Neural-network predictions for possibly hypothetical materials

We ran ML-r2SCAN meta-GGA on Cs4BiSb3 (space group P2_1, #4) and found that its estimated minimum direct band gap is 0.8 eV.
When CuGa2O4 (space group I-42d) is calculated with ML-r2SCAN+U, the estimated minimum direct band gap is 2.0 eV.